Surrogate-model predictions

Q: What does ML-predicted r²SCAN+rVV10 give for R-3m KLaS2(0001) on P-62m CaAgAs(0001)?
A: The work of separation (WoS) is 1.01 J/m^2.

Task: estimate the ML-predicted r²SCAN+rVV10 result for a film of KZnF₃(100) on Rb₂CaH₄(001).
Answer: work of separation (WoS) 0.56 J/m^2

Task: estimate the ML-predicted r²SCAN+rVV10 result for Fm-3m Ir(111) on P63/mmc Ti3SiC2(0001).
Answer: work of separation (WoS) 6.29 J/m^2

Task: estimate the ML-predicted r²SCAN+rVV10 result for a film of MoSe₂(0001) on AlN(11-20).
Answer: work of separation (WoS) 0.39 J/m^2